Approximate values: calculated results with some random noise added.

The approximate r²SCAN with HSE06 band edges data give the Schottky barrier to the valence band for V3Ir on diamond (110) (remark: this method failed its lab check) as about 0.8 eV.
Question: For the Si_Al-Li_Al associate in AlN, what is the transition level ε(0/+1) measured from the VBM in approximate r2SCAN? Answer: about -0.34 eV.
For the Si0.75Ge0.25/Si(001) interface containing Li interstitials (2D concentration of 1.69×10¹⁴ atoms per cm²) (remark: the alloy is an ordered stand-in), approximate r2SCAN gives the energy of segregation to the interface from within Si0.75Ge0.25 as 0.03 eV.
In this work, the work of separation (WoS) for Pd (001) on NaTaO3 (120) (remark: this method failed a lab check: a work of adhesion's change between two substrates) at the approximate r²SCAN+rVV10 level is 1.0 J/m2.
